Neural-network predictions for possibly hypothetical materials:

Calculations on substitutional Li on the Cd site in tetragonal MgCdSn2As4 (I-4) with ML-DFT-HSE06 (remark: further charges may be stable) yield a charge-state transition level (0/-) referenced to the VBM of 0.0 eV. With ML-r²SCAN with HSE06 band edges, we obtain for the Li vacancy in tetragonal LiMn2MoO4 (I4/mmm) (remark: further charges may be stable) a charge-state transition level (0/-) referenced to the VBM of 0.5 eV. With ML-r²SCAN with HSE06 band edges, we obtain for Ag vacancy in AgBiTe2 (R-3m) (remark: further charges may be stable) a charge-state transition level (0/-) referenced to the VBM of 0.0 eV. Calculations on substitutional Ge on the P site in orthorhombic Ca3P4 (Fdd2) with ML-r²SCAN+rVV10 with HSE06 band edges (remark: further charges may be stable) yield a charge-state transition level (0/-) referenced to the VBM of 0.7 eV. With ML-DFT-HSE06, we obtain for the O vacancy in monoclinic PbZnO2(OH)2 (P21/c) (remark: further charges may be stable) a charge-state transition level (0/-) referenced to the VBM of 1.8 eV. Calculations on substitutional Ga on the Be site in rhombohedral beryllium titanate (R-3) with ML-DFT-HSE06 (remark: further charges may be stable) yield a charge-state transition level (0/-) referenced to the VBM of 4.4 eV. Calculations on substitutional Al on the Hf site in monoclinic BaHf2O5 (C2/m) with ML-r²SCAN with HSE06 band edges (remark: further charges may be stable) yield a charge-state transition level (0/-) referenced to the VBM of 1.1 eV. With ML-DFT-HSE06, we obtain for substitutional B on the C site in monoclinic Y4C7 (P21/c) (remark: further charges may be stable) a charge-state transition level (0/-) referenced to the VBM of 0.1 eV. Calculations on an O interstitial in monoclinic SrH2As2O7 (C2/c) with ML-r²SCAN with HSE06 band edges (remark: further charges may be stable) yield a charge-state transition level (0/-) referenced to the VBM of 2.9 eV. Calculations on Si on N's site in SrWON2 (P1) with ML-r²SCAN with HSE06 band edges (remark: further charges may be stable) yield a charge-state transition level (0/-) referenced to the VBM of 1.2 eV. With ML-DFT-HSE06, we obtain for substitutional Mg on the Lu site in monoclinic lutetium pyrosilicate (C2/m) (remark: further charges may be stable) a charge-state transition level (0/-) referenced to the VBM of 0.9 eV. With ML-r²SCAN+rVV10 with HSE06 band edges, we obtain for N on Se's site in Zn3Te2Se (Cc) (remark: further charges may be stable) a charge-state transition level (0/-) referenced to the VBM of 0.0 eV. Calculations on substitutional Mg on the Al site in monoclinic Al4SiO8 (C2/m) with ML-DFT-HSE06 (remark: further charges may be stable) yield a charge-state transition level (0/-) referenced to the VBM of 0.8 eV. With ML-r²SCAN with HSE06 band edges, we obtain for substitutional B on the C site in orthorhombic Al4GeC4 (Pnnm) (remark: further charges may be stable) a charge-state transition level (0/-) referenced to the VBM of 0.5 eV. Calculations on substitutional N on the Te site in rhombohedral indium monotelluride (R3m) with ML-r²SCAN+rVV10 with HSE06 band edges (remark: further charges may be stable) yield a charge-state transition level (0/-) referenced to the VBM of 0.1 eV. With ML-DFT-HSE06, we obtain for substitutional Cl on the C site in orthorhombic LiB13C2 (Imma) (remark: further charges may be stable) a charge-state transition level (0/-) referenced to the VBM of 1.9 eV. With ML-DFT-HSE06, we obtain for Mg on In's site in Cu2InAlTe4 (I-4) (remark: further charges may be stable) a charge-state transition level (0/-) referenced to the VBM of 0.0 eV. With ML-DD-RSH-CAM, we obtain for the Se vacancy in tetragonal Ca2SeS (P-4m2) (remark: further charges may be stable) a charge-state transition level (0/-) referenced to the VBM of 4.8 eV. With ML-r²SCAN with HSE06 band edges, we obtain for C on As's site in Cd2As2O7 (P-1) (remark: further charges may be stable) a charge-state transition level (0/-) referenced to the VBM of 1.6 eV. With ML-DD-RSH-CAM, we obtain for substitutional Dy on the Pt site in monoclinic platinum(IV) oxide (C2/c) (remark: further charges may be stable; 4f levels left out) a charge-state transition level (0/-) referenced to the VBM of 0.8 eV. With ML-DFT-HSE06, we obtain for N on O's site in Mg2ZrO4 (P-4m2) (remark: further charges may be stable) a charge-state transition level (0/-) referenced to the VBM of 2.0 eV. Calculations on Se on P's site in MgSiSbP (I212121) with ML-r²SCAN with HSE06 band edges (remark: further charges may be stable) yield a charge-state transition level (0/-) referenced to the VBM of 1.4 eV. Calculations on substitutional O on the Sb site in tetragonal MgSnSb2 (I-42d) with ML-DFT-HSE06 (remark: further charges may be stable) yield a charge-state transition level (0/-) referenced to the VBM of 0.4 eV. With ML-DFT-HSE06, we obtain for substitutional Eu on the Bi site in monoclinic BiIn7Te12 (C2/m) (remark: further charges may be stable) a charge-state transition level (0/-) referenced to the VBM of 0.3 eV. With ML-DD-RSH-CAM, we obtain for substitutional N on the Se site in monoclinic lanthanum diselenide (P21/c) (remark: further charges may be stable) a charge-state transition level (0/-) referenced to the VBM of 0.1 eV. Calculations on substitutional Sn on the Ge site in monoclinic GeSiS3 (P21/c) with ML-r²SCAN+rVV10 with HSE06 band edges (remark: further charges may be stable) yield a charge-state transition level (0/-) referenced to the VBM of 2.5 eV. Calculations on substitutional C on the P site in hexagonal LiBeP (P63mc) with ML-DFT-HSE06 (remark: further charges may be stable) yield a charge-state transition level (0/-) referenced to the VBM of 0.0 eV. Calculations on substitutional C on the N site in triclinic Mg4ZrN4 (P-1) with ML-r²SCAN with HSE06 band edges (remark: further charges may be stable) yield a charge-state transition level (0/-) referenced to the VBM of 1.3 eV. Calculations on substitutional N on the O site in monoclinic Rb3VO3S (P21/m) with ML-DD-RSH-CAM (remark: further charges may be stable) yield a charge-state transition level (0/-) referenced to the VBM of 3.0 eV. Calculations on substitutional F on the Se site in tetragonal Mg2TeSe (P-4m2) with ML-DFT-HSE06 (remark: further charges may be stable) yield a charge-state transition level (0/-) referenced to the VBM of 2.5 eV. With ML-r²SCAN with HSE06 band edges, we obtain for substitutional O on the P site in monoclinic iron tetraphosphide (P21/c) (remark: further charges may be stable) a charge-state transition level (0/-) referenced to the VBM of 1.7 eV. Calculations on substitutional N on the O site in tetragonal BaAu2O4 (I41/a) with ML-r²SCAN with HSE06 band edges (remark: further charges may be stable) yield a charge-state transition level (0/-) referenced to the VBM of 2.5 eV.